Crystal	Theory	Remark	Result
Si0.5Ta0.35Ti0.15O2.175 glass	ML-DFT-HSE06	a learned potential made the glass	estimated band gap Eg including band-tail states 4.78 eV
Ga0.08Si0.24Se0.68 glass	ML-r2SCAN+D3	a learned potential made the glass	estimated band gap excluding tail states 2.09 eV
As0.57Se0.43 glass	ML-r2SCAN+D3	a learned potential made the glass	estimated band gap excluding tail states 1.55 eV
Si0.44La0.31Al0.25O1.72 glass	ML-DFT-r2SCAN	a learned potential made the glass	estimated band gap Eg including band-tail states 4.44 eV
Ga0.86Al0.14O1.5 glass	ML-DFT-r2SCAN	a learned potential made the glass	estimated band gap Eg including band-tail states 3.22 eV
Al0.69Si0.13La0.11Y0.07O1.565 glass	ML-DFT-HSE06	a learned potential made the glass	estimated band gap Eg including band-tail states 5.42 eV
Si0.79La0.21O1.9 glass	ML-DFT-HSE06	a learned potential made the glass	estimated band gap Eg including band-tail states 5.84 eV
amorphous Si38La34Sr17Y11 oxide	ML-DFT-HSE06	a learned potential made the glass	estimated band gap Eg including band-tail states 5.44 eV